{"compound": "ZnNiMo4Rh2S12 (221) surface", "space_group": "P-1", "method": "ML-r2SCAN", "ionization energy [eV]": 5.27}
{"compound": "Nd2Mg2Al4B", "space_group": "P4/mmm", "method": "ML-r2SCAN", "formation energy per atom [eV per atom]": -0.28}
{"compound": "amorphous Ge–Te–S (30 at.% Ge, 28 at.% Te and 42 at.% S)", "method": "ML-r²SCAN+rVV10", "remark": "a learned potential made the glass", "density [g/cc]": 3.88}
{"compound": "Bi(01-12)/SnSe2 monolayer contact", "method": "ML-r²SCAN+rVV10", "unrelaxed work of adhesion [J m⁻²]": 0.41}
{"compound": "Zr7C3Cl5 (30-31) surface", "space_group": "P6_3/m", "method": "ML-RPBE", "O adsorption energy (RPBE) [eV]": -1.92}
{"compound": "Sb(01-12)/Bi2Se3 monolayer contact", "method": "ML-r²SCAN+rVV10", "unrelaxed work of adhesion [J m⁻²]": 0.34}
{"compound": "amorphous W81Ba19 oxide", "method": "ML-r²SCAN+rVV10", "remark": "a learned potential made the glass", "density [g/cc]": 5.63}
{"compound": "TlFeTe2", "space_group": "Fdd2", "method": "ML-r²SCAN and r²SCAN+rVV10", "high-frequency dielectric constant ε_∞": 12.6}
{"compound": "amorphous Ge-Sr-Ta-O-N (cation ratio Ge:Sr:Ta = 50:41:9, N/(N+O) = 0.14)", "method": "an ML model of a learned potential", "density [g/cc]": 4.56}
{"compound": "Zr5Se4", "space_group": "I4/m", "method": "ML-r²SCAN+D4", "K_0 [GPa]": 84}
{"compound": "a-SiO2 with a PtIr metal gate", "method": "ML-r2SCAN", "remark": "a learned potential made the glass; this method failed a lab check", "effective work function (EWF) [eV]": 5.06}
{"compound": "a-SiO2/a-HfO2 interface with Ac–Pr oxide interlayer (cation ratio 75:25)", "method": "ML-r2SCAN", "remark": "a learned potential made the glass; this method failed a lab check; the HfO2 is largely crystalline", "Vth change [V]": -0.604}
{"compound": "bcc chromium", "system": "dilute Ag impurity", "method": "ML-r2SCAN", "heat of solution with respect to the pure elemental solute [eV]": 1.91}
{"compound": "Ta(110) [Im-3m]/KPrO2(0001) [R-3m]", "method": "ML-r²SCAN+rVV10", "remark": "this method failed a lab check", "separation work [J m⁻²]": 0.34}
{"compound": "GeTe(100) [Fm-3m]/SrSe(100) [Fm-3m]", "method": "ML-r²SCAN+rVV10", "remark": "this method failed a lab check", "separation work [J m⁻²]": 0.52}
{"compound": "amorphous Ge21Te60Se19", "method": "ML-r²SCAN+D3", "remark": "a learned potential made the glass", "estimated band gap E_g excluding band-tail states [eV]": 1.07}
{"compound": "InAs0.375P0.625/In0.1875Ga0.8125Sb on GaSb(001)", "method": "ML-HSE06 + SOC", "remark": "this method failed a lab check", "barrier height for holes going from InAs0.375P0.625 to In0.1875Ga0.8125Sb [eV]": -0.77}
{"compound": "strontium hafnium sulfide", "space_group": "P2_1/m", "system": "manganese substitutional on hafnium (Mn_Hf)", "method": "ML-r²SCAN+rVV10 with HSE06 band edges", "remark": "further charges may be stable", "(0/1-) level relative to the valence band maximum [eV]": 0.78}
{"compound": "I41/amd TiO2(101) on Pnnm RhP2(010), fit 2", "method": "ML-r²SCAN+rVV10", "remark": "this method failed a lab check", "separation work [J m⁻²]": 0.72}
{"compound": "Ia-3d Y3Al5O12(110) on Pm-3m TlBr(110)", "method": "ML-r²SCAN+rVV10", "remark": "this method failed a lab check", "separation work [J m⁻²]": 1.13}
{"compound": "Zr5Ta3N (21-30) surface", "space_group": "P6_3/mcm", "method": "ML-r2SCAN", "workfunction [eV]": 3.60}
{"compound": "Pd(001) on ThO2(111) (fluorite structure)", "method": "ML-r²SCAN+rVV10 with HSE06 band edges", "electron barrier height [eV]": 3.06}
{"compound": "CaGeO2", "space_group": "P2_1", "method": "ML-r²SCAN+U+rVV10", "electron band mass [m_0]": 0.84}
{"compound": "Cu3Sc on amorphous Al2O3", "method": "ML-r2SCAN", "remark": "a learned potential made the glass; this method failed a lab check", "effective work function (EWF) [eV]": 3.70}